Estimates, from a fitted model

For each compound: ML-estimated bandgap [electronvolts]; ML-estimated thermal conductivity [W/(m K)]; ML-estimated mean atomic volume [Å³/atom]; ML-estimated bulk modulus [GPa]; ML-estimated CTE [10⁻⁶ K⁻¹]
Ti0.99V0.01Fe2O5: 2.0 6.4 11.0 185 10
triclinic Er2Te1.7V0.3S2O13 (P-1): 3.2 1.71 13.7 47.3 12
Na0.97K0.03Br: 7.0 2.14 27 20.3 42
orthorhombic CdO4Y2 (Pnma): 4.1 4.08 14.7 134 8
RbZnAs: 1.2 3.17 28 34.8 22
Ce3Ni3Te4: 0.48 1.37 24 64 16
SrCr0.92Rh0.08Se2O8 (P-1): 2.7 1.85 13.9 47.0 16
Eu3GeS5: 1.9 1.41 24 49.1 13